Estimates, from a fitted model

Columns: ML-estimated band-gap energy [eV]; ML-estimated volume per atom V₀ [Å³ per atom]; ML-estimated static relative permittivity; ML-estimated shear modulus [GPa]
Tl8SiS6: 1.5, 28, 26, 8
Mg2In0.02Sn0.98: 0.37, 26, 24, 30
I-42d VCuSeS: 0.67, 17.2, 16, 36
O0.4Se0.6: 2.7, 21, 8, 10
Ba4Mg4Si19: 0.9, 23, 19, 35
Sb2Se2.25S0.75: 1.2, 26, 90, 15
Al2GeO5: 7.1, 10.7, 7.7, 90
CsIn0.41Ga0.59Se2: 2.7, 34, 8, 9
SnCs2BaS4: 3.4, 34, 9, 10
Sr0.13Ca0.87FeO2: 2.2, 12.9, 16, 51
Al2MgSe4: 3.5, 24, 9, 23
K0.05Rb0.95PPbO4: 4.4, 16.8, 17, 19
Rb2TeC2: 3.0, 30, 7.9, 10
Zn2Sb2O2Se3: 1.8, 22, 30, 18
Tb0.2Bi1.8Te3: 0.20, 34, 100, 19
ZnLiNaTe2: 2.1, 26, 14, 12
Fm-3m Pb0.86Ge0.14Se: 0.21, 28, 230, 25
H2Ta4O11: 4.0, 10.7, 35, 73
MgN2H6I2: 4.5, 16.6, 5.9, 8
Bi2FIS2: 1.4, 25, 53, 16
V6Zn0.22Cu10.78O26: 1.9, 11.6, 10, 37
Al1.08BP3Rh0.92O12: 3.3, 11.8, 5.2, 44
Pr5O2NS4: 2.2, 21, 19, 42
TaCuRbTe3: 0.44, 30, 19, 14